Surrogate-model predictions

| crystal | functional | remark | work of separation [J/m²] |
|---|---|---|---|
| L12 VIr3(110)/orthorhombic InGaN2(100) [wurtzite (11-20)] interface | ML-r2SCAN+rVV10 | this method failed a lab check: work of separation | 2.82 |
| cubic La(100)/cubic KBr(110) interface | ML-r2SCAN+rVV10 | this method failed a lab check: work of separation | 0.46 |
| bcc Cr(110)/hexagonal MoC(10-10) interface | ML-r2SCAN+rVV10 | - | 5.82 |
| La(111) on GaN(10−10) (wurtzite structure) | ML-r2SCAN+rVV10 | this method failed its lab check | 2.64 |
| cubic Fe3O4(110)/hexagonal MnSb(10-10) interface | ML-r2SCAN+rVV10 | - | 1.55 |
| Pm-3m Ba3SnO(110) on P-31m Ta2N(10-10) | ML-r2SCAN+rVV10 | - | 1.62 |
| Cu3Au(111) in contact with TaSi2(0001) (C40 type) | ML-r2SCAN+rVV10 | this method has passed no lab check, and failed one on pairs that react | 3.4 |
| I41md TaAs(101) on Fm-3m Cs2PtCl6(111) | ML-r2SCAN+rVV10 | this method failed a lab check: work of separation | 0.43 |
| F-43m SiGe(110) on P4/nmm WO3(001) | ML-r2SCAN+rVV10 | - | 1.07 |
| cubic YH2(111)/rhombohedral Pt2Te3(0001) interface | ML-r2SCAN+rVV10 | - | 0.94 |
| tetragonal AlInP2(100) [zincblende (110)]/tetragonal Ba2CaWO6(101) interface | ML-r2SCAN+rVV10 | - | 1.15 |
| hexagonal Re(10-10)/trigonal TiSe2(0001) interface | ML-r2SCAN+rVV10 | - | 1.7 |
| orthorhombic Ti6Ge5(011)/monoclinic Pt6Si5(001) interface | ML-r2SCAN+rVV10 | - | 3.61 |
| tetragonal InBi(102)/hexagonal BaAg5(11-21) interface | ML-r2SCAN+rVV10 | - | 1.35 |
| 1T-PdTe2(0001)/tetragonal BaTiO3(100) interface | ML-r2SCAN+rVV10 | this method failed a lab check: work of separation | 0.52 |
| hexagonal Nb3S4(10-10)/tetragonal Ta4N5(001) interface | ML-r2SCAN+rVV10 | - | 2.06 |